Estimates from a network trained on simulations for known or invented materials.

According to ML-r2SCAN+rVV10 shifted to the HSE06 gap, C12H36Cl2As4W (I-42m, tetragonal) has an efficiency of an ideal solar cell 0.5 μm thick by direct absorption of 6 %. According to ML-r2SCAN+rVV10 shifted to the HSE06 gap, WP2O8 (P-3m1, trigonal) has an efficiency of an ideal solar cell 0.5 μm thick by direct absorption of 3 %. At the ML-r2SCAN shifted to the HSE06 gap level, WAg4Ce4Sr2Cs4O17 (P42/nnm, tetragonal) shows an efficiency of an ideal solar cell 0.5 μm thick by direct absorption of 3 %. According to ML-r2SCAN shifted to the HSE06 gap, Ga3VAlScO10 (P2/c, monoclinic) has an efficiency of an ideal solar cell 0.5 μm thick by direct absorption of 1 %. According to ML-r2SCAN shifted to the HSE06 gap, Ti2SrBaN4 (P4mm, tetragonal) has an efficiency of an ideal solar cell 0.5 μm thick by direct absorption of 26 %. At the ML-r2SCAN shifted to the HSE06 gap level, K2Ca2(SO4)3 (P212121) shows an efficiency of an ideal solar cell 0.5 μm thick by direct absorption of 0 %. At the ML-r2SCAN+rVV10 shifted to the HSE06 gap level, Sb18H10FeN6Pd (Pnnm) shows an efficiency of an ideal solar cell 0.5 μm thick by direct absorption of 19 %. According to ML-r2SCAN+U shifted to the HSE06 gap, CoMn2Ca2SrF15 (C2/c, monoclinic) has an efficiency of an ideal solar cell 0.5 μm thick by direct absorption of 1 %. According to ML-r2SCAN shifted to the HSE06 gap, Pb2BaIF5 (P4/nmm, tetragonal) has an efficiency of an ideal solar cell 0.5 μm thick by direct absorption of 0 %. At the ML-r2SCAN+rVV10 shifted to the HSE06 gap level, Cd2Na2CsCl7 (I4/mmm, tetragonal) shows an efficiency of an ideal solar cell 0.5 μm thick by direct absorption of 0 %. At the ML-r2SCAN shifted to the HSE06 gap with spin–orbit coupling level, Nb2RbIO8 (P-3m1, trigonal) shows an efficiency of an ideal solar cell 0.5 μm thick by direct absorption of 1 %. At the ML-r2SCAN shifted to the HSE06 gap level, ScPHWN5 (P3, trigonal) shows an efficiency of an ideal solar cell 0.5 μm thick by direct absorption of 8 %. At the ML-r2SCAN+rVV10 shifted to the HSE06 gap level, BeFr4H6 (Cm, monoclinic) shows an efficiency of an ideal solar cell 0.5 μm thick by direct absorption of 1 %. According to ML-r2SCAN shifted to the HSE06 gap, ScNaC2O5 (P21/c, monoclinic) has an efficiency of an ideal solar cell 0.5 μm thick by direct absorption of 0 %. At the ML-r2SCAN+rVV10 shifted to the HSE06 gap level, Rb6Br5F (P3212, trigonal) shows an efficiency of an ideal solar cell 0.5 μm thick by direct absorption of 0 %. At the ML-r2SCAN shifted to the HSE06 gap level, Sc8AlCu7O17 (C2) shows an efficiency of an ideal solar cell 0.5 μm thick by direct absorption of 0 %. According to ML-r2SCAN+rVV10 shifted to the HSE06 gap, ScCaKF6 (P-31c, trigonal) has an efficiency of an ideal solar cell 0.5 μm thick by direct absorption of 0 %. According to ML-r2SCAN+U shifted to the HSE06 gap, FeNaKGeO4 (P-1, triclinic) has an efficiency of an ideal solar cell 0.5 μm thick by direct absorption of 1 %. At the ML-r2SCAN+rVV10 shifted to the HSE06 gap level, HgZnTe2 (Pmn21, orthorhombic) shows an efficiency of an ideal solar cell 0.5 μm thick by direct absorption of 27 %. At the ML-r2SCAN shifted to the HSE06 gap level, MgB3N (Immm) shows an efficiency of an ideal solar cell 0.5 μm thick by direct absorption of 10 %. At the ML-r2SCAN shifted to the HSE06 gap level, CaBaK2SiGeO7 (P-1, triclinic) shows an efficiency of an ideal solar cell 0.5 μm thick by direct absorption of 0 %. According to ML-r2SCAN+rVV10 shifted to the HSE06 gap, Bi2Sr3Se2S4 (R-3m, rhombohedral) has an efficiency of an ideal solar cell 0.5 μm thick by direct absorption of 19 %. At the ML-r2SCAN+rVV10 shifted to the HSE06 gap level, Tl4H17C12S2Br5 (P21, monoclinic) shows an efficiency of an ideal solar cell 0.5 μm thick by direct absorption of 2 %. According to ML-r2SCAN shifted to the HSE06 gap, AlMg3LuO6 (R3m, rhombohedral) has an efficiency of an ideal solar cell 0.5 μm thick by direct absorption of 0 %. According to ML-r2SCAN+rVV10 shifted to the HSE06 gap, La3ONTe2 (Pnma) has an efficiency of an ideal solar cell 0.5 μm thick by direct absorption of 17 %. At the ML-r2SCAN+rVV10 shifted to the HSE06 gap level, B4H10IN (Pnma) shows an efficiency of an ideal solar cell 0.5 μm thick by direct absorption of 0 %. At the ML-r2SCAN shifted to the HSE06 gap level, Al2Cu2O5 (C2/m, monoclinic) shows an efficiency of an ideal solar cell 0.5 μm thick by direct absorption of 1 %. At the ML-r2SCAN+U shifted to the HSE06 gap level, Ca8Ge7Mo8PbO40 (Pba2, orthorhombic) shows an efficiency of an ideal solar cell 0.5 μm thick by direct absorption of 19 %. At the ML-r2SCAN+rVV10 shifted to the HSE06 gap level, Pt2Tl2P2Te6 (C2/m, monoclinic) shows an efficiency of an ideal solar cell 0.5 μm thick by direct absorption of 14 %. According to ML-r2SCAN shifted to the HSE06 gap, CeNa2K2S4 (C2/m, monoclinic) has an efficiency of an ideal solar cell 0.5 μm thick by direct absorption of 9 %. At the ML-r2SCAN shifted to the HSE06 gap level, Au6Na5K5Cs4O4 (C2221, orthorhombic) shows an efficiency of an ideal solar cell 0.5 μm thick by direct absorption of 21 %. At the ML-r2SCAN+rVV10 shifted to the HSE06 gap level, La3CuSe6 (P21/m) shows an efficiency of an ideal solar cell 0.5 μm thick by direct absorption of 22 %.